Surrogate-model predictions

hexagonal MoP(10-11)/orthorhombic OsAs2(010) stack; estimated r²SCAN+rVV10 (remark: this method failed a lab check: work of separation); ideal work of separation: 2.6 J/m^2
orthorhombic TlF3(010)/tetragonal YPO4(110) stack; estimated r²SCAN+rVV10; ideal work of separation: 1.1 J/m^2
cubic Mo3Al2C(100)/cubic ZrN(100) stack; estimated r²SCAN+rVV10; ideal work of separation: 2.7 J/m^2
Cu(001) bonded to CaTiO3(100); estimated r²SCAN+rVV10 (remark: this method failed a lab check: a work of adhesion's change between two substrates); ideal work of separation: 1 J/m^2